Calculated results with some random noise added

* monoclinic HfO2 (space group P21/c), F_O-Y_Hf complex: approximate HSE06 binding energy (positive if they attract) (F_O(+1) + Y_Hf(-1) → F_O–Y_Hf(0)) 0.91 eV
* wurtzite GaN, complex of a Li atom occupying a Ga site and substitutional O on the N sublattice: approximate HSE06 binding energy (positive if they attract) (Fermi level at mid-gap) 2.2 eV